Task: estimate the ML-DFT-r2SCAN result for Al1 Cu1 Y4 (space group P2_1/m).
Answer: abs. cross section per particle volume (small sphere in water, 400–700 nm) 20.6 μm²/μm³